Machine-learning estimates, not calculations

surrogate HSE06 predicts that interstitial vanadium diffusion in monoclinic HfO2 (5+ charge state) has a migration barrier of 2.14 eV.
surrogate r2SCAN gives diffusing Sn interstitials carrying total charge 0 in AlAs (zinc-blende) a rate-limiting migration barrier of 1.01 eV.
surrogate r2SCAN predicts that vacancy-mediated In diffusion in SiC (P63mc) (4H, on Si's site, paired with a vacancy of Si, charge -1) has a kinetic barrier to long-range diffusion of 4.92 eV.
estimated r2SCAN predicts that diffusing Cr interstitials in the 0 charge state in Si (diamond-cubic) has a rate-limiting migration barrier of 0.95 eV.
estimated r2SCAN predicts that Si_int carrying total charge -2 in C (diamond-cubic) has an activation energy for migration of 4.43 eV.
ML-r2SCAN predicts that C migration by the vacancy mechanism in GeO2 (P3121) (α-quartz, on O's site, paired with a vacancy of O, charge -2) has a migration barrier of 3.42 eV.
surrogate r2SCAN predicts that Ge-site Si with an adjacent Ge vacancy in the -1 charge state in Ge (diamond-cubic) has an energy barrier for diffusion (excluding formation) of 0.97 eV.
ML-estimated HSE06 gives the W interstitial with charge +6 in ZrO2 (P42/nmc) (tetragonal) a rate-limiting migration barrier of 3.04 eV.
ML-predicted r2SCAN predicts that substitutional K on the Al sublattice diffusing with a Al vacancy with charge -5 in α-Al2O3 has a migration barrier of 2.65 eV.
ML-estimated r2SCAN predicts that the interstitial Mn atom in the +3 charge state in InP (F-43m) (zinc-blende) has a migration barrier of 1.24 eV.
ML-estimated r2SCAN gives interstitial Ru atoms in the +1 charge state in zinc-blende GaP a migration energy of 0.79 eV.
ML-estimated r2SCAN predicts that mobile interstitial Co with charge +2 in ZnSe (F-43m) (zinc-blende) has a long-range migration barrier of 0.41 eV.
estimated HSE06 predicts that Ca_Ti bound to a nearest-neighbour Ti vacancy, q = -6 in TiO2 (P42/mnm) (rutile) has a migration barrier of 1.85 eV.